Surrogate-model predictions

## Al2O3 in R-3c, Nb migration by the vacancy mechanism, corundum, on Al's site, paired with a vacancy of Al, charge -1
ML-predicted HSE06 results
migration barrier: 2.75 eV